All results below come from a machine-learned surrogate that estimates what the named method would give; none is a calculation or measurement. Some random noise has been added.

System: the Ag interstitial where Os meets Ge(001) (remark: an idealized interface); functional: ML-estimated r2SCAN; segregation energy (negative when the best interface site is more stable than a site inside the semiconductor): -2.2 eV.
Note that the ML-estimated HSE06 binding energy of the complex for neutral pair from neutral constituents (> 0 is attractive) for a Sr–Cu defect pair (Sr_Ga–Cu_i) in zincblende GaAs (F-43m) is 1.6 eV.
For PtCoO₂(011̄2) coated with Pt(111), with H at 0.60 monolayer coverage at the boundary (remark: not checked against measurements), the separation energy per unit area (after relaxation, impurity kept on the side that minimizes the energy) expected from ML-estimated r2SCAN is 1.1 J/m^2.
For a complex of a Se dopant on an O site and an Ag interstitial (Se_{O}–Ag_{i}) in sinoite (disilicon dinitride oxide), the binding energy for neutral pair from neutral constituents (isolated defects minus complex) expected from ML-estimated HSE06 is -0.4 eV.
Within the ML-estimated r2SCAN approximation, the segregation energy per dopant atom for S on the Si sublattice sitting between the Tm film and the SiGe(110) surface (remark: an idealized interface) takes the value -3.9 eV.
ML-estimated HSE06 puts the trap binding energy (last interstitial only, all species neutral, positive if trapped) for the Zn_i defect held at the Te3V complex in diamond-cubic Ge (Fd-3m) at 2.1 eV.
If you need the pairing energy (isolated neutral defects minus neutral pair, positive if bound) for Cr on the W sublattice next to one Ni atom adsorbed on the sheet in WS₂ monolayer, ML-estimated HSE06 gives 2.2 eV.
In this work, the E_bind (neutral pair from neutral constituents, positive = bound) for a pair made of a substitutional tantalum impurity at the copper site and an interstitial carbon atom in red copper oxide (Cu₂O) (Pn3̄m) at the ML-estimated HSE06 level is 2.48 eV.
ML-estimated r2SCAN puts the bulk-to-interface segregation energy for a single Zn atom replacing Si placed at the W₅Si₃-on-Si(111) interface (remark: an idealized interface) at about -1.7 eV.
Density functional theory with ML-estimated r2SCAN puts the segregation energy (final minus initial energy as the dopant leaves the semiconductor interior for the best interface site) for the Mg-on-Si substitution at the interface of VIr on Si(001) (remark: an idealized interface) at -3.5 eV.
